Machine-learning estimates, not calculations

Cu on Hf's site next to interstitial H in monoclinic HfO2 (space group P21/c) was studied in ML-estimated HSE (remark: shallow levels aren't counted), where its E(2-/4-) - E_VBM equals 4.99 eV.

Within ML-estimated HSE, In on Al's site next to Na on Al's site in alpha-Al2O3 (space group R-3c) (remark: shallow levels aren't counted) is found to have an E(2+/+) - E_VBM of 0.18 eV.